ML-DFT (r2SCAN) predicts that TiVCrMn in P4mm has a lowest plasmon of 11.4 eV.

ML-DFT (r2SCAN) predicts that Sn2Ru3Zn2 in R-3m has a lowest plasmon of 16.7 eV.

ML-DFT (r2SCAN) predicts that SrCa3Au in Cm has a lowest plasmon of 5.7 eV.

ML-DFT (r2SCAN) predicts that YTaRh in P4/nmm has a lowest plasmon of 13.7 eV.

ML-DFT (r2SCAN) predicts that Ti2Co3Ge in P63/mmc has a lowest plasmon of 18.9 eV.

ML-DFT (r2SCAN) predicts that HfZr3TiPt12 in I4/mmm has a lowest plasmon of 12.4 eV.

ML-r2SCAN+rVV10 gives CoMoSe4 in P-3m1 a lowest plasmon of 21.4 eV.

ML-DFT (r2SCAN) gives La4Al in C2/m a lowest plasmon of 10.8 eV.

ML-DFT (r2SCAN) predicts that La2Rh4SnNi3 in P63mc has a lowest plasmon of 11.5 eV.

ML-DFT (r2SCAN) gives Ba5Ni2Mo5 in C2/m a lowest plasmon of 8.6 eV.

ML-DFT (r2SCAN) gives BaPt2Ge in Pmmn a lowest plasmon of 11.4 eV.

ML-DFT (r2SCAN) gives Hf3PdPt2Ca2Al in C2/m a lowest plasmon of 13.3 eV.

ML-DFT (r2SCAN) gives Zr2CoRhCu2In2 in P-4m2 a lowest plasmon of 14.0 eV.

ML-DFT (r2SCAN) predicts that Cu5Si2 in Cmcm has a lowest plasmon of 16.9 eV.

ML-r2SCAN+rVV10 gives SrRuSb2 in P4/nmm a lowest plasmon of 14.3 eV.

ML-DFT (r2SCAN) gives Ta4Sn5IrRu9Rh in I-4m2 a lowest plasmon of 19.4 eV.

ML-DFT (r2SCAN) predicts that La2ScPt3Si4 in P-4m2 has a lowest plasmon of 15.5 eV.

ML-DFT (r2SCAN) predicts that Hf2Ru3Si2 in C2/m has a lowest plasmon of 20.7 eV.

ML-DFT (r2SCAN) gives SrAgAlGe2 in I-4m2 a lowest plasmon of 13.5 eV.

ML-DFT (r2SCAN) predicts that Ba3Nb2O5P2 in I4/mmm has a lowest plasmon of 5.6 eV.

ML-DFT (r2SCAN) predicts that La2InAl9 in P4/mmm has a lowest plasmon of 13.8 eV.

ML-DFT (r2SCAN) gives Ba3Cu10P8Au3 in C2/m a lowest plasmon of 14.3 eV.

ML-DFT (r2SCAN) predicts that Ni2MnIn in Fm-3m has a lowest plasmon of 13.0 eV.

ML-DFT (r2SCAN) predicts that La2Cu4AlSn3 in P-4m2 has a lowest plasmon of 13.3 eV.